Estimated by a model fitted to DFT

crystal, functional, remark, work of separation per unit area [J m⁻²]
film of RuO2(100) on cubic GaN(100), ML-predicted r2SCAN+rVV10, this method failed a lab check: work of separation, 3.95
film of Lu(0001) on MnGa(001), ML-predicted r2SCAN+rVV10, -, 3.33
film of Ta2Se(001) on BeSiN2(100), ML-predicted r2SCAN+rVV10, this method failed a lab check: work of separation, 0.59
P42/nmc HfO2(001) on Fdd2 Au2O3(010), ML-predicted r2SCAN+rVV10, -, 2.35
I4/mmm RbAgO(101) on P21 HfZrO4(102) [ferroelectric hafnia (210)], ML-predicted r2SCAN+rVV10, -, 1.1
P63/mmc Zn(0001) on R-3c Cr2O3(01-12), ML-predicted r2SCAN+rVV10, this method failed a lab check: work of separation, 1.1
film of Ni3Sn4(100) on HfN(100), ML-predicted r2SCAN+rVV10, -, 2.83
film of Ir2P(100) on AgCu2PS4(010), ML-predicted r2SCAN+rVV10, this method failed a lab check: work of separation, 1.98
film of CuAu3(110) on Na2PtO2(001), ML-predicted r2SCAN+rVV10, this method failed a lab check: work of separation, 0.85
film of Ti2O(10-10) on ZrRu(110), ML-predicted r2SCAN+rVV10, -, 4.2
P63/m Ti3Se4(10-10) on P63/mmc MnSb(10-10), ML-predicted r2SCAN+rVV10, -, 1.12
film of In(101) on Na(110), ML-predicted r2SCAN+rVV10, -, 0.94
film of YOF(01-12) on SiO2(110) (I-42d), ML-predicted r2SCAN+rVV10, -, 2.09
film of YSF(0001) on MgI2(0001), ML-predicted r2SCAN+rVV10, -, 0.26
Pm-3n Mo3Ge(100) on Pnna GeAsSe(001), ML-predicted r2SCAN+rVV10, this method failed a lab check: work of separation, 2.29
film of Mg3NF3(100) on NdOCl(001), ML-predicted r2SCAN+rVV10, -, 0.54
film of Fe3C(110) on TiO(001), ML-predicted r2SCAN+rVV10, -, 2.74
film of RbLuS2(10-14) on GaPO4(10-10), ML-predicted r2SCAN+rVV10, -, 0.81
film of NbP(001) on BiOCl(001), ML-predicted r2SCAN+rVV10, this method failed a lab check: work of separation, 1.03
film of MgPd(110) on AlTaO4(001), ML-predicted r2SCAN+rVV10, this method failed a lab check: work of separation, 1.24
film of ZrN(100) on YSb(100), ML-predicted r2SCAN+rVV10, -, 1.08
film of Er(0001) on CoGa(110), ML-predicted r2SCAN+rVV10, -, 3.4
film of IrO2(110) on Ru2Si(010), ML-predicted r2SCAN+rVV10, -, 2.92
film of ZrC(100) on SmRh(111), ML-predicted r2SCAN+rVV10, -, 2.77